Surrogate-model predictions

With ML-estimated r2SCAN+rVV10, we obtain for a NbPd$_{3}$(112)/Ag(110) junction a work of separation W$_{sep}$ of 2.6 J m⁻².